Learned estimates of DFT results for real and hypothetical materials (not simulated directly).

When the Os (0001)–single-layer GaS interface is calculated with ML-r²SCAN+rVV10, the unrelaxed work of separation is 1.03 J/m².